Machine-learning estimates, not calculations

Within surrogate r²SCAN+rVV10, Mo₂C(010)/Ti₂AlC(0001) is found to have a work per unit area to separate the interface into two free surfaces of 4.8 J m-2. Fm-3m ThSe(100) on P63/mmc V2AlC(10-10) was studied in surrogate r²SCAN+rVV10, where its work per unit area to separate the interface into two free surfaces equals 1.6 J m-2. P63/mmc WB2(10-12) on Immm V3B4(001) was studied in surrogate r²SCAN+rVV10, where its work per unit area to separate the interface into two free surfaces equals 5.2 J m-2. Within surrogate r²SCAN+rVV10, I41/amd WB(112) on Fm-3m LuS(100) is found to have a work per unit area to separate the interface into two free surfaces of 2.4 J m-2. Within surrogate r²SCAN+rVV10, InF₃(0001)/cubic C(111) is found to have a work per unit area to separate the interface into two free surfaces of 1.1 J m-2. Within surrogate r²SCAN+rVV10, BaMg₂Bi₂(10-11)/Ca₃PN(100) is found to have a work per unit area to separate the interface into two free surfaces of 1.1 J m-2. Cr₃Si(111)/PbTe(100) was studied in surrogate r²SCAN+rVV10 (remark: this method failed a lab check: work of separation), where its work per unit area to separate the interface into two free surfaces equals 2.3 J m-2. Within surrogate r²SCAN+rVV10, TiGa₃(101)/Sb₂Te(0001) is found to have a work per unit area to separate the interface into two free surfaces of 1.1 J m-2.